glassy GePTe (atomic ratio Ge:P:Te = 53:19:28) | ML-r²SCAN (remark: a learned potential made the glass) | static dielectric constant: 28.7
glassy BCN:H (26 at.% B, 10 at.% C, 37 at.% N and 27 at.% H, mass density 1.964 g cm⁻³) | ML-r²SCAN (remark: a learned potential made the glass) | static dielectric constant: 5.23
glassy Zn–Ge–Sn–O (25.5 at.% Zn, 13 at.% Ge, 3.3 at.% Sn and 58.2 at.% O) | ML-r²SCAN (remark: a learned potential made the glass) | static dielectric constant: 11.6
amorphous Ge83Y17 oxide | ML-r²SCAN (remark: a learned potential made the glass) | static dielectric constant: 8.6
glassy GeAsSe (atomic ratio Ge:As:Se = 31:26:43) | ML-r²SCAN (remark: a learned potential made the glass) | static dielectric constant: 13.5
glassy W–Ge–Hf–O (19.6 at.% W, 5.1 at.% Ge, 2.1 at.% Hf and 73.2 at.% O) | ML-r²SCAN (remark: a learned potential made the glass) | static dielectric constant: 9.6
amorphous Ga61Sr25Sn14 oxide | ML-r²SCAN (remark: a learned potential made the glass) | static dielectric constant: 12.0
glassy Zr2Te3 | ML-r²SCAN (remark: a learned potential made the glass) | static dielectric constant: 20.7